# Neural-network predictions for known or invented materials

[ML-r2SCAN+rVV10] HfSe2 monolayer/NbSe2: unrelaxed work of adhesion = 0.3 J m-2
[ML-r2SCAN+rVV10] PtTe2 monolayer/Pb(110): unrelaxed work of adhesion = 0.6 J m-2